## C2/m TaAs2(20-1) on Pnma LaInO3(100)
ML-r²SCAN+rVV10 with HSE06 band edges results
remark: this method failed a lab check
electron barrier: 1.22 eV

## rhombohedral LaCuO₃(11-20)/cubic Cu₃NbSe₄(100) interface
ML-r²SCAN+rVV10 with HSE06 band edges results
remark: this method failed a lab check
electron barrier: 1.47 eV

## orthorhombic CuTe(001)/antifluorite Be₂C(111) interface
ML-r²SCAN+rVV10 with HSE06 band edges results
remark: this method failed a lab check
electron barrier: 1.78 eV

## Pnma IrGe(001) on R-3c AlF3(0001)
ML-r²SCAN+rVV10 with HSE06 band edges results
remark: this method failed a lab check
electron barrier: 3.65 eV

## delafossite PtCoO₂(0001)/monoclinic BiS₂(110) interface
ML-r²SCAN+rVV10 with HSE06 band edges results
remark: this method failed a lab check
electron barrier: 0.59 eV

## orthorhombic Ta₅B₆(111)/cubic SrS(100) interface
ML-r²SCAN+rVV10 with HSE06 band edges results
remark: this method failed a lab check
electron barrier: 0.82 eV

## P6/mmm HfB2(10-11) on P-421m BaTe3(100)
ML-r²SCAN+rVV10 with HSE06 band edges results
remark: this method failed a lab check
electron barrier: 0.86 eV

## rhombohedral As(0001)/paraelectric BaAl₂O₄(0001) interface
ML-r²SCAN+rVV10 with HSE06 band edges results
remark: this method failed a lab check
electron barrier: 2.98 eV

## Pm-3n V3Sn(111) on R-3m Ca2AsI(0001)
ML-r²SCAN+rVV10 with HSE06 band edges results
remark: this method failed a lab check
electron barrier: 1.02 eV

## cubic AuZn(100)/rhombohedral Ba₃As₂O₈(01-12) interface
ML-r²SCAN+rVV10 with HSE06 band edges results
remark: this method failed a lab check
electron barrier: 1.72 eV

## hexagonal Tm(10-10)/cubic PbSe(100) interface
ML-r²SCAN+rVV10 with HSE06 band edges results
remark: this method failed a lab check; 4f levels left out
electron barrier: -0.05 eV

## hexagonal Tm(0001)/hexagonal BeO(0001)A interface
ML-r²SCAN+rVV10 with HSE06 band edges results
remark: this method failed a lab check; 4f levels left out
electron barrier: 4.15 eV

## cubic MgAu(100)/tetragonal SnO₂(100) interface
ML-r²SCAN+rVV10 with HSE06 band edges results
remark: this method failed a lab check
electron barrier: -0.56 eV

## α2-Ti₃Al(0001)/cubic BaSnO₃(100) interface
ML-r²SCAN+rVV10 with HSE06 band edges results
remark: this method failed a lab check
electron barrier: -0.79 eV

## fcc Cu(100)/cubic Bi₄Si₃O₁₂(100) interface
ML-r²SCAN+rVV10 with HSE06 band edges results
remark: this method failed a lab check
electron barrier: 2.10 eV

## Fm-3m NbN(100) on C2/m BiSe2(100)
ML-r²SCAN+rVV10 with HSE06 band edges results
remark: this method failed a lab check
electron barrier: 0.41 eV

## hexagonal La(0001)/orthorhombic SrCO₃(100) interface
ML-r²SCAN+rVV10 with HSE06 band edges results
remark: this method failed a lab check
electron barrier: 1.23 eV

## tetragonal V₃B₂(100)/trigonal SiO₂(01-11) interface, fit 2
ML-r²SCAN+rVV10 with HSE06 band edges results
remark: this method failed a lab check
electron barrier: 2.64 eV

## CsCl-type ThTe(111)/trigonal Ce₂N₂Se(01-11) interface
ML-r²SCAN+rVV10 with HSE06 band edges results
remark: this method failed a lab check
electron barrier: 0.39 eV

## hexagonal MoN(10-10)/tetragonal AgYTe₂(001) interface
ML-r²SCAN+rVV10 with HSE06 band edges results
remark: this method failed a lab check
electron barrier: 0.58 eV

## fcc Pt(100)/rhombohedral MgPSe₃(0001) interface
ML-r²SCAN+rVV10 with HSE06 band edges results
remark: this method failed a lab check
electron barrier: 1.75 eV

## Pnma IrSi(101) on Pmn21 Cu2CdSiSe4(010)
ML-r²SCAN+rVV10 with HSE06 band edges results
remark: this method failed a lab check
electron barrier: 0.60 eV

## fcc Pd(100)/trigonal CaZn₂As₂(10-11) interface
ML-r²SCAN+rVV10 with HSE06 band edges results
remark: this method failed a lab check
electron barrier: 0.82 eV

## tetragonal Ti₄O₅(001)/hexagonal MoTe₂(0001) interface
ML-r²SCAN+rVV10 with HSE06 band edges results
remark: this method failed a lab check
electron barrier: 0.22 eV